{"formula": "MnBa3S6", "sg": "R3, rhombohedral", "case": "sulfur vacancy hopping, path: the easiest", "xc": "ML-r2SCAN on a learned potential's paths", "migration barrier [eV]": 0.65}
{"formula": "DyHo3TaSb3O16", "sg": "P-1", "case": "O migration by the vacancy mechanism, charge: -2, path: the easiest", "xc": "ML-r2SCAN on a learned potential's paths", "migration barrier [eV]": 0.86}
{"formula": "strontium metavanadate", "sg": "C222, orthorhombic", "case": "strontium vacancy hopping, ion charge: 2, path: the easiest", "xc": "ML-HSE06 on a learned potential's paths", "migration barrier [eV]": 1.84}
{"formula": "HgCdSe2", "sg": "P-4m2", "case": "Cd migration by the interstitial mechanism, charge: 2, path: the easiest", "xc": "ML-r2SCAN+rVV10 on a learned potential's paths", "migration barrier [eV]": 0.41}
{"formula": "barium orthogermanate", "sg": "I4/mmm, tetragonal", "case": "oxygen vacancy hopping, ion charge: -2, path: the easiest", "xc": "ML-HSE06 on a learned potential's paths", "migration barrier [eV]": 0.59}
{"formula": "cadmium silicon arsenide", "sg": "I-42d, tetragonal", "case": "migration of the cadmium interstitial, ion charge: 2, path: the easiest", "xc": "ML-r2SCAN on a learned potential's paths", "migration barrier [eV]": 0.20}
{"formula": "Nd8BiCr7O24", "sg": "P-1, triclinic", "case": "oxygen vacancy hopping, ion charge: -2, path: the easiest", "xc": "ML-HSE06 on a learned potential's paths", "migration barrier [eV]": 0.74}
{"formula": "chromium phosphate", "sg": "I41/a, tetragonal", "case": "chromium vacancy hopping, ion charge: 3, path: the easiest", "xc": "ML-HSE06 on a learned potential's paths", "migration barrier [eV]": 3.17}
{"formula": "Zn8Si7GeP16", "sg": "I-42d", "case": "Zn migration by the interstitial mechanism, charge: 2, path: the easiest", "xc": "ML-HSE06 on a learned potential's paths", "migration barrier [eV]": 0.47}
{"formula": "Ca5Ge2As6", "sg": "Pbam, orthorhombic", "case": "migration of the calcium interstitial, ion charge: 2, path: the easiest", "xc": "ML-r2SCAN+rVV10 on a learned potential's paths", "migration barrier [eV]": 0.71}
{"formula": "Lu2Ge2O7", "sg": "C2/m", "case": "Lu migration by the vacancy mechanism, charge: 3, path: the easiest", "xc": "ML-HSE06 on a learned potential's paths", "migration barrier [eV]": 1.55}
{"formula": "Gd3Te4", "sg": "I4/mmm, tetragonal", "case": "migration of the tellurium interstitial, path: the easiest", "xc": "ML-r2SCAN+rVV10 on a learned potential's paths", "migration barrier [eV]": 0.37}
{"formula": "ZnCrRhO4", "sg": "Imma, orthorhombic", "case": "oxygen vacancy hopping, ion charge: 2, path: the easiest", "xc": "ML-r2SCAN+U on a learned potential's paths", "migration barrier [eV]": 1.51}
{"formula": "PdB2", "sg": "P6/mmm, hexagonal", "case": "migration of the boron interstitial, path: the easiest", "xc": "ML-r2SCAN on a learned potential's paths", "migration barrier [eV]": 0.70}
{"formula": "LaLu8TeO15", "sg": "P-4m2, tetragonal", "case": "lanthanum vacancy hopping, ion charge: 3, path: the easiest", "xc": "ML-r2SCAN+U on a learned potential's paths", "migration barrier [eV]": 2.88}
{"formula": "diniobium carbide", "sg": "Pbcn, orthorhombic", "case": "niobium vacancy hopping, path: the easiest", "xc": "ML-r2SCAN on a learned potential's paths", "migration barrier [eV]": 2.25}
{"formula": "Ge3Ni", "sg": "P-4m2", "case": "Ge migration by the vacancy mechanism, path: the easiest", "xc": "ML-r2SCAN on a learned potential's paths", "migration barrier [eV]": 0.33}
{"formula": "Rb2Bi2(CO3)3F2", "sg": "Cm, monoclinic", "case": "migration of the fluorine interstitial, ion charge: -1, path: the easiest", "xc": "ML-r2SCAN on a learned potential's paths", "migration barrier [eV]": 0.23}
{"formula": "ordered K0.5Na0.5NiO2", "sg": "P4/mbm, tetragonal", "case": "oxygen vacancy hopping, ion charge: -2, path: the easiest", "xc": "ML-r2SCAN on a learned potential's paths", "migration barrier [eV]": 1.17}
{"formula": "Cu4MgZnTe2S8", "sg": "P-42m", "case": "Cu migration by the interstitial mechanism, charge: 1, path: the easiest", "xc": "ML-HSE06 on a learned potential's paths", "migration barrier [eV]": 0.22}
{"formula": "K2Ba2O3", "sg": "C2/m, monoclinic", "case": "oxygen vacancy hopping, ion charge: -2, path: the easiest", "xc": "ML-HSE06 on a learned potential's paths", "migration barrier [eV]": 0.70}
{"formula": "SrPr2O4", "sg": "Pnma, orthorhombic", "case": "oxygen vacancy hopping, ion charge: -2, path: the easiest", "xc": "ML-r2SCAN on a learned potential's paths", "migration barrier [eV]": 0.45}
{"formula": "NbS2", "sg": "P63/mmc", "case": "S migration by the vacancy mechanism, charge: -2, path: the easiest", "xc": "ML-r2SCAN+rVV10 on a learned potential's paths", "migration barrier [eV]": 1.04}
{"formula": "Sr4GeS5", "sg": "I4", "case": "Sr migration by the vacancy mechanism, charge: 2, path: the easiest", "xc": "ML-HSE06 on a learned potential's paths", "migration barrier [eV]": 1.19}